Estimates for ideal, clean interfaces

Within surrogate r2SCAN+rVV10, HfB2(10-11) [P6/mmm] deposited on ZnAs(001) [Pbca] (remark: this method failed a lab check: work of separation) is found to have a work of separation of 1.83 J/m².